- V6Zn2Ga3Si5Ge5 (space group P4/mbm): ML-r²SCAN ΔE_f -0.22 eV per atom
- LaSnSb2 (space group C222_1): ML-r2SCAN+rVV10 ΔE_f -0.75 eV per atom
- Gd8SiGe3Br8 (space group I-42m): ML-r2SCAN+rVV10 ΔE_f -1.61 eV per atom
- RhHg4 (space group Im-3m): ML-r²SCAN ΔE_f -0.02 eV per atom